Estimated by a model fitted to DFT

compound; space group; case; method; result
monoclinic InGaZnO4; P2/m, monoclinic; Mg on the In site next to Sc on the Ga site, ordered alloy; ML-estimated DFT-HSE06; pair binding energy (neutral defects, energy cost of separating the pair) 0.04 eV
monoclinic HfO2; -; Li on the Hf site next to W on the Hf site; ML-estimated DFT-HSE06; pair binding energy (EF at the CBM, energy cost of separating the pair) -0.85 eV
zinc-blende InP; -; Ge on the In site next to Ta on the In site; estimated DFT-HSE06; pair binding energy (neutral defects, energy cost of separating the pair) 0.03 eV
α-Al2O3; R-3c, rhombohedral; Be on the Al site next to F on the O site; estimated DFT-HSE06; pair binding energy (Be_Al^1+ + F_O^1+ → (Be_Al–F_O)^2+, energy cost of separating the pair) 0.06 eV
Si-I; -; Te substitutional next to the Cu interstitial; ML-predicted DFT-HSE06; pair binding energy (Te_Si^0 + Cu_i^1+ → (Te_Si–Cu_i)^1+, energy cost of separating the pair) 0.59 eV
diamond (C); -; Sn substitutional next to a W substitutional; surrogate DFT-HSE06; pair binding energy (Sn_C^0 + W_C^1- → (Sn_C–W_C)^1-, energy cost of separating the pair) 0.66 eV
BN; F-43m; Sc on B's site next to interstitial O; surrogate DFT-HSE06; pair binding energy (neutral defects, energy cost of separating the pair) 0.8 eV
bixbyite In2O3; -; P on the O site next to the Be interstitial; estimated DFT-HSE06; pair binding energy (P_O^1- + Be_i^2+ → (P_O–Be_i)^1+, energy cost of separating the pair) 1.23 eV
4H-SiC; -; Sb on the C site next to the Ni interstitial; ML-estimated DFT-HSE06; pair binding energy (neutral defects, energy cost of separating the pair) 0.94 eV
cubic Sc2O3; Ia-3; Se on O's site next to a vacancy of Sc; estimated DFT-HSE06; pair binding energy (Se_O^2+ + V_Sc^1+ → (Se_O–V_Sc)^3+, energy cost of separating the pair) 5.15 eV
zinc-blende GaAs; F-43m, cubic; Si on the Ga site next to the O interstitial; surrogate DFT-HSE06; pair binding energy (Si_Ga^1+ + O_i^0 → (Si_Ga–O_i)^1+, energy cost of separating the pair) 0.32 eV
m-ZrO2; -; Cu on the Zr site next to Ga on the Zr site; surrogate DFT-HSE06; pair binding energy (Cu_Zr^3- + Ga_Zr^1- → (Cu_Zr–Ga_Zr)^4-, energy cost of separating the pair) -0.12 eV
wurtzite BeO; -; As on the O site next to Na on the Be site; surrogate DFT-HSE06; pair binding energy (As_O^0 + Na_Be^1- → (As_O–Na_Be)^1-, energy cost of separating the pair) 0.43 eV
hexagonal La2O3; P-3m1; B on La's site next to Sr on La's site; surrogate DFT-HSE06; pair binding energy (neutral defects, energy cost of separating the pair) 0.7 eV
wurtzite ZnO; P63mc, hexagonal; Mg on the Zn site next to Se on the O site; ML-estimated DFT-HSE06; pair binding energy (EF at midgap, energy cost of separating the pair) -0.21 eV
wurtzite AlN; P63mc; C on N's site next to Fe on Al's site; ML-DFT-HSE06; pair binding energy (neutral defects, energy cost of separating the pair) 0.88 eV
monoclinic Ga2O3; -; Re on the Ga site next to the N interstitial; estimated DFT-HSE06; pair binding energy (Re_Ga^1+ + N_i^1- → (Re_Ga–N_i)^0, energy cost of separating the pair) 1.21 eV
rutile GeO2; -; Co interstitial next to the H interstitial; estimated DFT-HSE06; pair binding energy (Co_i^3+ + H_i^1+ → (Co_i–H_i)^4+, energy cost of separating the pair) -0.82 eV
wurtzite GaN; -; Y on the Ga site next to the Cl interstitial; ML-DFT-HSE06; pair binding energy (neutral defects, energy cost of separating the pair) 0.47 eV
zinc-blende SiGe; F-43m; N on Ge's site next to P on Ge's site, an ordered alloy; ML-estimated DFT-HSE06; pair binding energy (EF at the CBM, energy cost of separating the pair) 0.65 eV
B3 AlAs; -; Mn on the Al site next to Nb on the Al site; surrogate DFT-HSE06; pair binding energy (Mn_Al^0 + Nb_Al^1+ → (Mn_Al–Nb_Al)^1+, energy cost of separating the pair) 0.54 eV
molybdenite (MoS2); P63/mmc, hexagonal; F on the S site next to In on the Mo site; estimated DFT-HSE06; pair binding energy (F_S^1+ + In_Mo^2- → (F_S–In_Mo)^1-, energy cost of separating the pair) 1.68 eV
HfZrO4; Pc; S on O's site next to Sb on Hf's site, an ordered alloy; ML-estimated DFT-HSE06; pair binding energy (neutral defects, energy cost of separating the pair) 0.48 eV
cubic Y2O3; Ia-3; Cl on O's site next to interstitial Na; ML-estimated DFT-HSE06; pair binding energy (Cl_O^1- + Na_i^0 → (Cl_O–Na_i)^1-, energy cost of separating the pair) 0.32 eV